Estimates for ideal, clean interfaces

tetragonal BaS3(001) on tetragonal K2PdCl4(201) by surrogate r2SCAN+rVV10 -> ideal work of separation 0.23 J/m^2
Fm-3m Ca(110) on Pnma LaAsTe(001) by surrogate r2SCAN+rVV10 (remark: this method failed a lab check: work of separation) -> ideal work of separation 1.39 J/m^2
rhombohedral Y2C(0001) on rhombohedral Sb(01-15) by surrogate r2SCAN+rVV10 -> ideal work of separation 2.17 J/m^2
P21/c MoO2(010) on Fm-3m Li2O(111) by surrogate r2SCAN+rVV10 (remark: this method failed a lab check: work of separation) -> ideal work of separation 0.55 J/m^2
L12 TmIn3(100) on B2 NdZn(100) by surrogate r2SCAN+rVV10 -> ideal work of separation 2.2 J/m^2
α-B6O(0001) on hexagonal LaBr3(10-10) by surrogate r2SCAN+rVV10 -> ideal work of separation 0.48 J/m^2
cubic La2Hf2O7(110) on hexagonal LiO(11-20) by surrogate r2SCAN+rVV10 -> ideal work of separation 1 J/m^2
Cmcm Hf3AlN(021) on Pnma SnS(100) by surrogate r2SCAN+rVV10 (remark: this method failed a lab check: work of separation) -> ideal work of separation 2.13 J/m^2
tetragonal MnIr(110) on monoclinic SrNb2O6(010) by surrogate r2SCAN+rVV10 (remark: this method failed a lab check: work of separation) -> ideal work of separation 1.48 J/m^2
Hf(0001) on HfC(001) (rock salt structure) by surrogate r2SCAN+rVV10 (remark: this method has passed no lab check, and failed one on pairs that react) -> ideal work of separation 3.13 J/m^2
orthorhombic HfSi(001) on monoclinic TaSe3(10-1) by surrogate r2SCAN+rVV10 -> ideal work of separation 0.93 J/m^2
Pnma IrSi(010) on Cmcm NiB(010) by surrogate r2SCAN+rVV10 -> ideal work of separation 3.02 J/m^2
P-3m1 Ti2O(10-10) on Pm-3m SrTl(111) by surrogate r2SCAN+rVV10 -> ideal work of separation 2.47 J/m^2
FeB-type TiB(101) on orthorhombic TiSi(001) by surrogate r2SCAN+rVV10 -> ideal work of separation 3.33 J/m^2
tetragonal BaTe2(101) on trigonal Pd3P2S8(0001) by surrogate r2SCAN+rVV10 -> ideal work of separation 0.45 J/m^2
rhombohedral PdCoO2(0001) on rhombohedral NiCl2(0001) by surrogate r2SCAN+rVV10 (remark: this method failed a lab check: work of separation) -> ideal work of separation 1.03 J/m^2